crystal; symmetry; system; functional; remark; result
Li₂Zn₄O₅ (lithium zinc oxide); Pnnm; neutral O vacancy (VO), under oxygen-rich conditions; ML-r2SCAN meta-GGA; -; defect formation enthalpy ΔHf 4.05 eV
P2/c ScNbO4(010) on F-43m CuCl(100); -; -; ML-r2SCAN+rVV10 with HSE06 band edges; -; VBO (film relative to the substrate) -2.79 eV
monolayer WSe2 on CoSi2(110); -; -; ML-r2SCAN+rVV10 with HSE06 band edges; this method failed a lab check; barrier height ΦBn 0.86 eV
intermetallic TaVCo₆; P4/mmm; (111) facet; ML-r2SCAN meta-GGA; -; workfunction 4.59 eV